Predictions of a model fitted to DFT (not first-principles results):

Crystal & Method & Remark & Result \\
\hline
PbTiO3/NaNbO3 on NaTa0.25Nb0.75O3(001) & an ML model of a dielectric-dependent hybrid + spin-orbit coupling & this method failed a lab check & hole barrier from PbTiO3 into NaNbO3 1.37 eV \\
β-Al0.25In0.25Ga1.5O3/β-(AlxGa1−x)2O3 (x = 0.25) on β-Al0.25Ga1.75O3(010) & an ML model of a dielectric-dependent hybrid + spin-orbit coupling & this method failed a lab check & hole barrier from β-Al0.25In0.25Ga1.5O3 into β-Al0.5Ga1.5O3 -0.04 eV \\
β-Al1.25In0.25Ga0.5O3/β-AlInxGa1−xO3 (x = 0.25) on β-Al1.5In0.5O3(−201) & an ML model of a dielectric-dependent hybrid + spin-orbit coupling & this method failed a lab check & hole barrier from β-Al1.25In0.25Ga0.5O3 into β-AlIn0.25Ga0.75O3 -0.07 eV \\
β-Al1.25In0.25Ga0.5O3/β-AlInxGa1−xO3 (x = 0.5) on β-AlIn0.25Ga0.75O3(010) & an ML model of a dielectric-dependent hybrid + spin-orbit coupling & this method failed a lab check & hole barrier from β-Al1.25In0.25Ga0.5O3 into β-AlIn0.5Ga0.5O3 -0.11 eV \\